compound, space group, method, estimated band gap [eV]
Sr2MoO5, Pnma, ML-HSE06 hybrid DFT, 3.65
AgCdGaS3, Cc, ML-HSE06 hybrid DFT, 2.03